compound  space group  functional  estimated bandgap energy [eV]
Bi<sub>5</sub>RbSe<sub>8</sub>  C2/m  ML-DFT-HSE06  1.20
FSc<sub>4</sub>Se<sub>3</sub>  I4/mmm  ML-DFT-HSE06  0.00
Fe<sub>2</sub>S<sub>8</sub>SiZn<sub>3</sub>  P2<sub>1</sub>  ML-DFT-HSE06  2.26
AcO<sub>4</sub>Ta  Pbca  ML-DFT-HSE06  4.86
USO6  P21/c  ML-DD-r2SCANH with spin-orbit coupling  5.85
Ac<sub>2</sub>Na<sub>3</sub>O<sub>9</sub>Sb<sub>3</sub>  Amm2  ML-DFT-HSE06  2.72
wurtz-kesterite Li<sub>2</sub>Se<sub>4</sub>SnZn  -  ML-GW (G₀W₀@HSE06)  3.36
BiMo<sub>2</sub>O<sub>7</sub>  P2<sub>1</sub>/m  ML-DFT-HSE06  0.10
As<sub>8</sub>Be<sub>7</sub>Mg<sub>5</sub>  P2  ML-DFT-HSE06  1.38
Mg<sub>2</sub>S<sub>2</sub>Se<sub>2</sub>SiZn  C2  an ML model of an optimally tuned hybrid with spin-orbit coupling  2.98
KMnGa<sub>2</sub>(PO<sub>4</sub>)<sub>3</sub>·2H<sub>2</sub>O  C2/c  ML-DFT-HSE06  5.07
BaCaAl₄O₈  P-31m  ML-DFT-HSE06  6.26